Predictions of a model fitted to DFT for possibly hypothetical materials.

ML-r2SCAN meta-GGA run on strontium monogermanide (Cmcm), (1 1 0) surface finished: electron work function = 1.86 eV
ML-r2SCAN meta-GGA run on Mg2Pd2Si (C2/c), (31-1) surface finished: electron work function = 4.13 eV
ML-r2SCAN meta-GGA run on Sc₄Co₃Ru (C2/m), (1 0 0) surface finished: electron work function = 3.64 eV
ML-r2SCAN meta-GGA run on TlHf3N2 (P63/mmc), (10-12) surface finished: electron work function = 3.50 eV
ML-DFT (PBEsol) run on Y3ThN4 (Cmmm), (131) surface finished: electron work function = 1.75 eV
ML-r2SCAN+rVV10 run on Ti₃TeS₅ (P3m1), (101̄1) surface finished: electron work function = 5.54 eV
ML-r2SCAN meta-GGA run on Yb₁₃Zn₄Ga₁₂ (I4̄3m), (1 1 0) surface finished: electron work function = 3.47 eV
ML-r2SCAN meta-GGA run on NbB (Cmcm), (131) surface finished: electron work function = 3.50 eV